Learned estimates of DFT results:

ML-r2SCAN with HSE06 band edges run on hexagonal CaAl(BO3)F2 (space group P-62c), O(F) center (remark: further charges may be stable) finished: (1+/0) level relative to the valence band maximum = 1.25 eV